A fitted model's guesses for materials that may not exist (not calculations).

ML-r2SCAN+rVV10 run on BaCa3K3PaSe8 (No. 1) finished: estimated direct band gap with SOC = 1.73 eV
ML-GW (G0W0@r2SCAN) run on sodium triborate (No. 33) finished: estimated direct band gap with SOC = 9.07 eV
ML-GW (G0W0@r2SCAN) run on BaN2Zr (No. 14) finished: estimated direct band gap with SOC = 2.82 eV
ML-GW (G0W0@r2SCAN) run on ordered Sc0.5Ga0.5N (No. 2) finished: estimated direct band gap with SOC = 3.63 eV
ML-GW (G0W0@r2SCAN) run on BeCdS2 (No. 122) finished: estimated direct band gap with SOC = 3.97 eV
ML-r2SCAN+rVV10 run on ordered Rb0.5Na0.5I (No. 166) finished: estimated direct band gap with SOC = 4.03 eV
ML-r2SCAN+rVV10 run on As3Bi3Cs7Na3Si3 (No. 31) finished: estimated direct band gap with SOC = 0.90 eV
ML-r2SCAN run on ordered Mg0.5Cd0.5SO4 (No. 12) finished: estimated direct band gap with SOC = 4.99 eV
ML-HSE06 run on B2BrLaO4 (No. 2) finished: estimated direct band gap with SOC = 5.47 eV
ML-r2SCAN run on KO15Pb2V5 (No. 2) finished: estimated direct band gap with SOC = 2.58 eV
ML-GW (G0W0@r2SCAN) run on Mg2MoO4 (No. 70) finished: estimated direct band gap with SOC = 2.45 eV
ML-r2SCAN+rVV10 run on Br3HRb2Te (No. 38) finished: estimated direct band gap with SOC = 1.65 eV
ML-r2SCAN run on H2LiBiF6 (Fm-3m) finished: estimated direct band gap with SOC = 5.08 eV
ML-HSE06 run on Ag2CdPuSe4 (I-42m) finished: estimated direct band gap with SOC = 0.67 eV
ML-HSE06 run on AsCsGe (No. 186) finished: estimated direct band gap with SOC = 0.82 eV
ML-r2SCAN run on Fe2WTeO6 (R3) finished: estimated direct band gap with SOC = 0.95 eV
ML-HSE06 run on Na4S8Sn3 (No. 15) finished: estimated direct band gap with SOC = 2.80 eV
ML-HSE06 run on K6O46Si3Sr6Te9Ti2 (No. 8) finished: estimated direct band gap with SOC = 4.06 eV
ML-r2SCAN+rVV10 run on NiPS4Tl (No. 140) finished: estimated direct band gap with SOC = 1.20 eV
ML-r2SCAN run on Cs2CaTa2O7 (I4/mmm) finished: estimated direct band gap with SOC = 2.95 eV
ML-r2SCAN+rVV10 run on RbBaNpS4 (I4mm) finished: estimated direct band gap with SOC = 0.45 eV
ML-HSE06 run on ordered PdZr0.6Ti0.4O3 (No. 8) finished: estimated direct band gap with SOC = 2.19 eV
ML-HSE06 run on AgCl12GaLu6O5 (No. 96) finished: estimated direct band gap with SOC = 4.85 eV
ML-HSE06 run on InNi2O6Sb (No. 146) finished: estimated direct band gap with SOC = 3.02 eV
ML-r2SCAN run on Cu3O6S (No. 144) finished: estimated direct band gap with SOC = 1.11 eV
ML-GW (G0W0@r2SCAN) run on ordered KGa0.5Al0.5O2 (No. 61) finished: estimated direct band gap with SOC = 6.84 eV
ML-HSE06 run on CsRbNa6Ca8Br24 (P21/m) finished: estimated direct band gap with SOC = 5.47 eV
ML-HSE06 run on O5Rb5Sb (No. 152) finished: estimated direct band gap with SOC = 2.79 eV
ML-HSE06 run on La5P4N (I4) finished: estimated direct band gap with SOC = 0.36 eV
ML-GW (G0W0@r2SCAN) run on Cu2SiSbO6 (P-1) finished: estimated direct band gap with SOC = 1.43 eV
ML-HSE06 run on ordered Sr0.5Ba0.5S (No. 123) finished: estimated direct band gap with SOC = 3.06 eV
ML-HSE06 run on diamminecadmium chloride (No. 12) finished: estimated direct band gap with SOC = 5.28 eV